# Properties predicted by machine learning for possibly hypothetical materials (not first-principles results)

ML-r2SCAN+U shifted to the HSE06 gap predicts that Ir2FeF8 [P-1] has a limiting efficiency of a 0.5-micrometre-thick solar cell based on the direct absorption spectrum of 18.1 %.
ML-r2SCAN+rVV10 gives KSmS2 [R-3m] a hole effective mass mh* in the (001) plane of 0.68 m0.
ML-DFT-HSE06 predicts that Rb2MgSiS4 [Fddd] has an estimated Eg (direct) of 4.35 eV.
ML-r2SCAN+U predicts that Ca2Mn(PO4)2·2H2O [P-1] has a phonon free energy at 200 K of 123.0 meV atom⁻¹.